Estimated by a model fitted to DFT

[ML-r2SCAN] orthorhombic Si2N2O, interstitial platinum (Pt_i) diffusion, 2+ charge state: migration barrier = 0.82 eV